Approximate values from a learned model for possibly hypothetical materials (not calculations).

Within ML-RPBE, the (110) surface of NaPr2Ir2 (space group P4/mbm) is found to have a RPBE adsorption energy of H of -0.7 eV.